None of the values below was calculated or measured; each is a machine-learned estimate of what the named method would yield. Some random noise has been added.

The entry for a complex of one vacancy and one C and two As on adjoining lattice sites in diamond cubic Si (Fd-3m) records the ML-estimated HSE06 overall cluster binding energy (all species neutral, positive when more stable than the fully separated parts) as 4.2 eV.
The ML-estimated HSE06 result for the binding energy (positive if they attract) (between neutral defects) of the Ta–Fe complex (Taᵢ–Fe_{Ge}) in diamond-cubic Ge is 2.7 eV.
The ML-estimated HSE06 data give the pairing energy (positive = bound) for neutral defects for the boron interstitial neighboring sulfur on a lattice site (B_i–S_Ge) in Ge as 3.2 eV.
For a system consisting of the palladium–oxygen complex (Pd_Ge–Oᵢ) in zincblende GeSi (F4̄3m, an ordered alloy), the ML-estimated HSE06 E_bind (positive = bound) for neutral pair from neutral constituents is about 0.5 eV.
For a Cl–Ni defect pair (Cl_i–Ni_i) in diamond-cubic germanium, we find the ML-estimated HSE06 Eb (neutral pair from neutral constituents, energy cost of separating the pair) to be about 0.4 eV.
With the ML-estimated HSE06 functional, the complex binding energy (neutral pair from neutral constituents, positive if bound) for the ruthenium-zinc pair (RuSi–ZnGe) in zinc-blende SiGe (ordered alloy) works out to 0.3 eV.
[ML-estimated HSE06] The total binding energy (energy released on assembling the neutral cluster from isolated neutral defects) for a monovacancy with one N and one B substituted in its first shell in diamond cubic Si (Fd-3m) is 2.89 eV.
[ML-estimated HSE06] The total binding energy for a vacant site bordered by two Be and two S in substitutional positions in Si-I (remark: all defects neutral) is 8.8 eV.
With the ML-estimated HSE06 functional, the pair binding energy (neutral pair from neutral constituents, energy released on pairing) for Mg on Si's site next to Mg on Si's site in diamond cubic Si (Fd-3m) works out to about 1.2 eV.
Checked the ML-estimated HSE06 binding energy (positive if they attract) (between neutral defects) for the complex formed by tin incorporated on the germanium sublattice and a vacancy on the silicon sublattice (Sn_Ge–V_Si) in zinc-blende Si0.5Ge0.5 (alloy in an ordered configuration) and got 1.10 eV.
The short answer is that the ML-estimated HSE06 sequential binding energy (energy with which the preformed neutral cluster holds one further neutral interstitial) for a monovacancy with one As substituted in its first shell in elemental silicon (Si) after capturing an interstitial Ag atom is about 4.4 eV.
Estimated trapping energy (energy released when the neutral cluster binds one more neutral interstitial) for an extra O atom between lattice sites added to a vacant site bordered by four N in substitutional positions in Ge (ML-estimated HSE06): 1.5 eV.
For Fe on Si's site next to Na on Si's site in zinc-blende SiGe (F-43m, an ordered alloy), the binding energy (positive if they attract) (between neutral defects) expected from ML-estimated HSE06 is about 1.11 eV.
The ML-estimated HSE06 functional places the pairing energy (neutral defects, isolated defects minus complex) for the complex formed by H in an interstitial position and substitutional Na on the Si site in zinc-blende GeSi (an ordered alloy) at about 2.4 eV.
Turning to a complex of W incorporated on the Ge sublattice and P incorporated on the Si sublattice in zinc-blende Si0.5Ge0.5 (chemically ordered alloy), the ML-estimated HSE06 pair binding energy (positive means attraction) for neutral defects amounts to about 1.7 eV.
The table lists the ML-estimated HSE06 E_bind (neutral pair from neutral constituents, energy released on pairing) for the Co_i–Hf_Ge center in Ge (germanium) as 1.0 eV.
For the hafnium-platinum pair (Hf_Si–Pt_Si) in diamond cubic Si, ML-estimated HSE06 gives the binding energy (positive if they attract) (between neutral defects) as 1.12 eV.
Within ML-estimated HSE06, the E_b (energy released on pairing) for neutral pair from neutral constituents for the N–Ca complex (N_{Ge}–Ca_{Ge}) in diamond-cubic germanium (Fd-3m) comes to about 2.8 eV.
